Surrogate-model predictions

Compound; Space group; Case; Method; Remark; Result
α-aluminium oxide; -; K at the Al position neighboring P at the Al position; estimated HSE06 hybrid DFT; -; complex binding energy (energy released on pairing) for K_{Al}^{0} + P_{Al}^{2+} → (K_{Al}–P_{Al})^{2+} 1.09 eV
hexagonal lanthanum(III) oxide; P-3m1; Ge at the La position neighboring N at the O position; estimated HSE06 hybrid DFT; -; complex binding energy (energy released on pairing) for neutral pair from neutral constituents 2.66 eV
bixbyite In2O3; Ia-3; In on O's site next to W on In's site; ML-HSE06 hybrid DFT; -; complex binding energy (energy released on pairing) for In_{O}^{1-} + W_{In}^{3+} + 2 e⁻ → (In_{O}–W_{In})^{0} 2.76 eV
C; Fd-3m; Al on C's site next to K on C's site; ML-estimated HSE06 hybrid DFT; -; complex binding energy (energy released on pairing) for Al_{C}^{0} + K_{C}^{1+} → (Al_{C}–K_{C})^{1+} 5.16 eV
ordered Hf0.5Zr0.5O2; Pc; Fe at the Zr position neighboring antisite O on the Hf sublattice, atomically ordered alloy; ML-HSE06 hybrid DFT; shallow levels aren't counted; E_c − ε(4-/5-) 1.1 eV
4H-carborundum; -; Ti at the Si position neighboring an interstitial Cr atom; estimated HSE06 hybrid DFT; shallow levels aren't counted; ε(2+/1+) − E_v 0.95 eV
rutile GeO2; P42/mnm; Nb on Ge's site next to interstitial Cl; ML-HSE06 hybrid DFT; shallow levels aren't counted; ε(2+/0) − E_v 2.53 eV
gallium monoarsenide; -; Si at the Ga position neighboring an interstitial Cu atom; ML-HSE06 hybrid DFT; -; complex binding energy (energy released on pairing) for Si_{Ga}^{1+} + Cu_{i}^{1+} → (Si_{Ga}–Cu_{i})^{2+} -0.24 eV
2H-molybdenum(IV) sulfide; -; C at the Mo position neighboring an interstitial Na atom; ML-HSE06 hybrid DFT; -; complex binding energy (energy released on pairing) for E_F at the VBM 0.4 eV
polar orthorhombic hafnium dioxide; Pca21; Ba at the Hf position neighboring Ti at the Hf position; ML-predicted HSE06 hybrid DFT; shallow levels aren't counted; ε(2-/3-) − E_v 4.32 eV
MgO; Fm-3m; N on O's site next to Y on Mg's site; ML-predicted HSE06 hybrid DFT; -; complex binding energy (energy released on pairing) for E_F at midgap 0.8 eV
alpha-quartz SiO2; P3221; Al on Si's site next to As on O's site; ML-predicted HSE06 hybrid DFT; -; complex binding energy (energy released on pairing) for neutral pair from neutral constituents 3.03 eV
2H-tungsten(IV) selenide; -; Lu at the W position neighboring a vacant Se site; ML-predicted HSE06 hybrid DFT; -; complex binding energy (energy released on pairing) for Lu_{W}^{1-} + Va_{Se}^{0} → (Lu_{W}–Va_{Se})^{1-} 0.61 eV
ZrSiO4; I41/amd; Fe on Si's site next to interstitial F; ML-estimated HSE06 hybrid DFT; -; complex binding energy (energy released on pairing) for Fe_{Si}^{2-} + F_{i}^{1-} → (Fe_{Si}–F_{i})^{3-} -0.28 eV
rhombohedral lithium metatantalate; -; diffusion of interstitial In, q=+1; estimated r2SCAN meta-GGA; -; migration barrier 1.27 eV
elemental silicon; -; substitutional N neighboring an interstitial Mn atom; ML-predicted HSE06 hybrid DFT; -; complex binding energy (energy released on pairing) for N_{Si}^{0} + Mn_{i}^{1+} → (N_{Si}–Mn_{i})^{1+} 1.86 eV
hafnium(IV) silicate; I41/amd; Na at the Si position neighboring an interstitial Co atom; estimated HSE06 hybrid DFT; -; complex binding energy (energy released on pairing) for neutral pair from neutral constituents 7.92 eV
sinoite (disilicon dinitride oxide); -; antisite O on the N sublattice neighboring antisite O on the Si sublattice; ML-estimated HSE06 hybrid DFT; -; complex binding energy (energy released on pairing) for O_{N}^{1-} + O_{Si}^{2-} → (O_{N}–O_{Si})^{3-} 3.89 eV
cubic yttrium(III) oxide; Ia-3; C at the O position neighboring Ga at the Y position; ML-estimated HSE06 hybrid DFT; shallow levels aren't counted; ε(6+/4+) − E_v 1.94 eV
gallium mononitride; -; Ta at the Ga position neighboring an interstitial Cu atom; ML-predicted HSE06 hybrid DFT; -; complex binding energy (energy released on pairing) for neutral pair from neutral constituents 1.22 eV
tetragonal zirconium oxide; -; diffusion of interstitial Ni, q=0; estimated r2SCAN meta-GGA; -; migration barrier 1.02 eV
wurtzite ZnO; P63mc; vacancy of O next to interstitial Zn; ML-HSE06 hybrid DFT; -; complex binding energy (energy released on pairing) for neutral pair from neutral constituents 0.85 eV
h-boron nitride; -; Br at the N position neighboring an interstitial Fe atom; ML-predicted HSE06 hybrid DFT; shallow levels aren't counted; ε(0/1-) − E_v 4.78 eV
indium gallium zinc oxide; P2/m; Be at the Ga position neighboring Ge at the In position, atomically ordered alloy; estimated HSE06 hybrid DFT; shallow levels aren't counted; ε(1+/0) − E_v 0.51 eV
germanium; -; substitutional Pt neighboring substitutional Zn; estimated HSE06 hybrid DFT; -; complex binding energy (energy released on pairing) for neutral pair from neutral constituents 1.11 eV
aluminium nitride; -; Fe at the Al position neighboring Ti at the Al position; ML-estimated HSE06 hybrid DFT; shallow levels aren't counted; ε(1-/2-) − E_v 5.47 eV
InP; F-43m; W migration by the interstitial mechanism, zinc-blende, charge +1; ML-predicted HSE06 hybrid DFT; -; migration barrier 1.15 eV
zinc-blende Si0.5Ge0.5; -; Ga at the Si position neighboring vanadium at the Ge position, atomically ordered alloy; surrogate HSE06 hybrid DFT; -; complex binding energy (energy released on pairing) for E_F at the CBM -0.28 eV
monoclinic gallia; -; Zr at the Ga position neighboring an interstitial N atom; ML-HSE06 hybrid DFT; shallow levels aren't counted; ε(3+/2+) − E_v 0.76 eV
beta-trisilicon tetranitride; -; Sn at the Si position neighboring a vacant N site; estimated HSE06 hybrid DFT; shallow levels aren't counted; ε(1+/0) − E_v 2.56 eV
wurtzite beryllium monoxide; P63mc; B at the Be position neighboring Hf at the Be position; ML-estimated HSE06 hybrid DFT; -; complex binding energy (energy released on pairing) for B_{Be}^{4-} + Hf_{Be}^{0} → (B_{Be}–Hf_{Be})^{4-} 2.61 eV
W; Im-3m; Ca migration by the vacancy mechanism, bcc, on W's site, paired with a vacancy of W; estimated r2SCAN meta-GGA; -; migration barrier 2.11 eV